Estimates for ideal, clean interfaces

tetragonal Si3Ge(112) [diamond structure (110)]/orthorhombic indium(I) bromide (110) interface / ML-estimated r²SCAN+rVV10 / work of separation: 1.11 J/m²
tetragonal titanium aluminide (001)/tetragonal copper dialuminide (211) interface / ML-estimated r²SCAN+rVV10 / work of separation: 4.21 J/m²
P63/mmc Ta2AlC(0001) on Pbcn W2C(010) / ML-estimated r²SCAN+rVV10 / work of separation: 5.71 J/m²
hexagonal niobium gallium carbide (0001)/cubic platinum(111) interface / ML-estimated r²SCAN+rVV10 / work of separation: 6.01 J/m²